Ca8 Co21 Fe3 Ge16 in P2$_1$/c, monoclinic by ML-r2SCAN meta-GGA → formation energy from the elements -0.3 eV per atom
Fm-3m BaF2(111) on R-3c Al2O3(01-12) by ML-r2SCAN+rVV10 with HSE06 band edges → E$_v$(BaF$_2$) - E$_v$(Al$_2$O$_3$) -2.5 eV
Fr2 O7 Sr1 Ta2 in I4/mmm, tetragonal by ML-r2SCAN meta-GGA → modulus of elasticity in shear 43 GPa
1L-SnSe contacted by Pb (111) by ML-r2SCAN+rVV10 with HSE06 band edges (remark: this method failed a lab check) → E$_c$ − E$_F$ at the interface 0.6 eV